Q: What does ML-r2SCAN give for amorphous SiO2/HfO2 with an oxide layer of 75% In and 25% Ba (remark: a learned potential made the glass; this method failed a lab check; the HfO2 is largely crystalline)?
A: The threshold shift is -0.603 V.

Task: estimate the ML-r2SCAN result for (Ta,Ho)O_x-inserted amorphous SiO2/HfO2 (inserted cations: 75% Ta, 25% Ho) (remark: a learned potential made the glass; this method failed a lab check; the HfO2 is largely crystalline).
Answer: threshold shift -0.132 V